{"formula": "a-Sc58Ba35Co7", "xc": "ML-DFT (r2SCAN)", "remark": "a learned potential made the glass", "density ρ [g/cm3]": 3.86}